| compound | symmetry | case | method | remark | result |
|---|---|---|---|---|---|
| amorphous Si₀.₇₃Al₀.₂₇Ox | - | - | ML-DFT (r2SCAN) | a learned potential made the glass | energy of formation -2.94 eV atom⁻¹ |
| N3 Sc1 Ti2 | P-3m1 | - | ML-DFT (r2SCAN) | - | predicted band-gap energy 0.00 eV |
| As1 Pt1 Yb1 | P-62m | - | ML-DFT (r2SCAN) | - | incompressibility 113 GPa |
| ZnSTe (87.5% Te)/In₀.₅₆₂₅Al₀.₀₆₂₅Ga₀.₃₇₅As heterojunction grown on InP(110) | - | - | ML-HSE06 + spin-orbit coupling | this method failed a lab check | CBO (In₀.₅₆₂₅Al₀.₀₆₂₅Ga₀.₃₇₅As relative to ZnS₀.₁₂₅Te₀.₈₇₅) -1.19 eV |
| F-43m AlAs(110)/Fm-3m Ni(111) stack | - | - | ML-r2SCAN+rVV10 | this method failed a lab check | ideal work of separation 2.37 J m⁻² |
| Cd₃Pd gate electrode on amorphous SiO₂ | - | - | ML-DFT (r2SCAN) | a learned potential made the glass | work of adhesion Wad for rigid separation 0.13 J m⁻² |
| Ti | P63/mmc | dilute Sr solute | ML-DFT (r2SCAN) | - | enthalpy of solution from the pure element 3.34 eV |
| F1 O3 Pb1 Ta1 | Pnma | - | ML-r2SCAN+rVV10 | - | incompressibility 83 GPa |